Estimates for ideal, clean interfaces

[ML-estimated r2SCAN+rVV10] Fm-3m Ag (100) grown on Fm-3m Pt (111): work of separation W_sep = 3.15 J m-2
[ML-estimated r2SCAN+rVV10] I4/mcm V5Si3 (100) grown on Pnnm PtO2 (010) (remark: this method failed a lab check: work of separation): work of separation W_sep = 4.94 J m-2